Approximate values from a learned model:

Compound, Space group, System, Theory, Remark, Result
CeSbSe, No. 71, -, ML-HSE06 hybrid DFT, -, estimated band gap 0.00 eV
Pd2AuAs, No. 63, "As–Pd antisite pair, charge: 0", ML-r2SCAN meta-GGA, -, energy to exchange two nearby atoms 2.06 eV
trigonal rubidium hexafluorogermanate, -, fluorine vacancy defect (Vac_F), ML-HSE06 hybrid DFT, further charges may be stable, transition level above valence band (+1/0) 5.88 eV
Ba4Te3P8S9, P3m1, -, ML-r²SCAN+rVV10, -, bulk modulus 24.8 GPa
Sr3Al3Ge2SbO14, No. 150, gadolinium at the strontium position (Gd_Sr), ML-HSE06 hybrid DFT, further charges may be stable; 4f levels left out, transition level above valence band (0/-1) 4.86 eV
Sr2Bi2S5, No. 164, (0001) face, ML-r2SCAN meta-GGA, -, ionization potential 6.81 eV
MnFe3AuN4, No. 8, (001) face, ML-r2SCAN meta-GGA, -, surface energy 1.00 J/m2
amorphous Ge0.33Se0.29Si0.17Te0.14Ga0.07, -, -, ML-HSE06 hybrid DFT, a learned potential made the glass, estimated gap without tail states 1.69 eV
Ca3Co4Sn5Ru2, No. 25, -, ML-r²SCAN+rVV10, -, shear modulus 42.1 GPa
Ca5CdO6, No. 12, -, ML-r2SCAN meta-GGA, -, electronic permittivity by r2SCAN 3.74
Zn3InGaO6, No. 160, germanium at the gallium position (Ge_Ga), ML-r²SCAN with HSE06 band edges, further charges may be stable, transition level above valence band (+1/0) 2.77 eV
TiH2 on AlGaAs2(110), -, -, ML-r2SCAN meta-GGA, -, interface energy 1.07 J/m²
Ta2VRu5Si2, No. 127, (100) face, ML-RPBE, -, adsorption energy of H by RPBE -0.79 eV
InSiTe3, C2/m, F on Te's site, ML-r²SCAN+rVV10 with HSE06 band edges, further charges may be stable, transition level above valence band (+1/0) 1.01 eV
La3Ti6Al2Zn4Ru3, No. 191, -, ML-DFT-LDA, -, shear modulus 46.4 GPa
P4/mmm FePt(001) on Pmc21 AlInN2(010) [wurtzite (10-10)], -, -, ML-r²SCAN+rVV10 with HSE06 band edges, this method failed a lab check, electron barrier 0.57 eV
Ir3Pb on amorphous HfO2, -, -, ML-r2SCAN meta-GGA, a learned potential made the glass, unrelaxed work of separation 0.41 J/m²
TmTl(100) [Pm-3m]/HZO(110) [P-1] [baddeleyite (110)] interface, -, -, ML-r²SCAN+rVV10, this method failed a lab check, work of separation 2.43 J/m²
HfGe3O8, No. 1, hydrogen at an interstitial site (H_i), "an ML model of the study of a defect (r²SCAN, against HSE06's band edges)", further charges may be stable, "defect's formation energy in mid-gap, under the growth that favours it 0.13 eV"
NdGa2O4, No. 88, -, ML-r2SCAN meta-GGA, -, shear modulus 51 GPa
Sn3SSe2, P3m1, (10-13) surface, ML-r2SCAN meta-GGA, -, surface energy 0.20 J/m2
Cs6Ta5ReOCl2F32, No. 1, -, ML-r²SCAN+rVV10, -, formation energy -3.29 eV/atom
titanium aluminum carbide 312 on a cadmium sulfide (10-10) substrate, -, -, ML-r2SCAN meta-GGA, -, interface energy -1.74 J/m²
lanthanum selenite (La2(SeO3)3), No. 2, -, ML-r2SCAN meta-GGA, -, hole mass 5.7 m_e